Neural-network predictions for known or invented materials (not calculations)

Task: estimate the ML-r2SCAN+rVV10 with HSE06 band edges result for the TaP (001)/BAs (111)A interface, coincidence cell 3 (remark: this method failed a lab check).
Answer: Φ$_{Bn}$ 1.19 eV